Calculated results with some random noise added

{"compound": "HfO2", "space_group": "Pca21", "system": "C on O's site next to C on O's site", "method": "approximate HSE06", "remark": "a level of C_O–C_O may be missing", "binding energy (positive if they attract) (Fermi level at the conduction band's bottom) [eV]": -0.73}